Machine-learning estimates, not calculations

At the surrogate HSE06 level, a complex of Cu at a site normally held by Hf and a single Hf atom replacing O at nearest-neighbour separation in m-HfO2 (remark: shallow levels aren't counted) shows a transition level below conduction band (+2/+1) of 3.07 eV. According to ML-predicted HSE06, a single Be atom replacing Si adjacent to Sn substituting for Si in 4H-SiC has a reaction energy gain for Be_Si(-1) + Sn_Si(0) → Be_Si–Sn_Si(-1) of 0.13 eV.